All results below come from a machine-learned surrogate that estimates what the named method would give; none is a calculation or measurement. Some random noise has been added.

Going by ML-r2SCAN, the relaxed work of adhesion for an interface holding 5.3 atoms of Si per square nanometre between Co(0001) and TiO2-ended cubic perovskite-type SrTiO3(001) (remark: not checked against measurements) should be 1.3 J/m².
ML-r2SCAN+rVV10 puts the work of separation (relaxed separated slabs minus the joined interface, per unit area, with the impurity on its preferred side) for the Pd(001)/In2O3(110) (bixbyite structure) boundary decorated with O at a coverage of 1.11 ML (remark: this method failed a lab check: a work of adhesion's change between two substrates) at 0.4 J/m².
The ML-r2SCAN+rVV10 prediction for the relaxed adhesion energy (work per area to split the interface, minimized over which surface keeps the impurity) of the Ta(110)/Nb2O5(111) (B-type pentoxide structure) interface after the addition of 7.9 atoms/nm² of Si (remark: this method failed a lab check: a work of adhesion's change between two substrates) is 1.2 J/m².
The entry for a layer of Cu(001) on a substrate of α-MoB-type MoB(112) with Cl impurities at 9.1e14 cm⁻² sandwiched between them (remark: this method has passed no lab check, and failed one on pairs that react) records the ML-r2SCAN+rVV10 film-substrate work of separation (including relaxation, with the impurity remaining on the surface where it is more stable) as 1.35 J/m2.
Q: What is the ML-r2SCAN relaxed film-substrate work of separation for the Ga(010)-on-FeSi-type CoSi(001) interface carrying 8.4 atoms/nm² of F (remark: not checked against measurements)? A: 1.1 J/m².
Entry for Ti(0001) on Al-ended Ti2AlC(0001) (211 MAX structure) with H at a dose of 3.5e14 cm^-2 trapped beneath the film (remark: this method has passed no lab check, and failed one on pairs that react): ML-r2SCAN+rVV10 relaxed work of adhesion = 3.36 J/m2.
The relaxed separation energy per unit area that ML-r2SCAN assigns to the Bi(0001)/niobium monoxide-type NbO(110) interface with 1.0e15 Cl atoms per square centimetre (remark: not checked against measurements) is about 0.18 J/m².
The ML-r2SCAN functional places the work of separation for the TiAl(101)/TaN-ended ε-Fe2N-type Ta2N(11-21) stack with 3.9e14 atoms/cm² of N between the layers (remark: not checked against measurements) at about 2.9 J/m2.
Going by ML-r2SCAN+rVV10, the relaxed work of separation (cost per unit area of detaching the film, with the impurity on the more favourable face) for Al(001) on Al-ended aluminium diboride-type AlB2(0001) with 6.4 atoms of Ti per square nanometre where the two meet (remark: this method has passed no lab check, and failed one on pairs that react) should be 2.8 J/m².
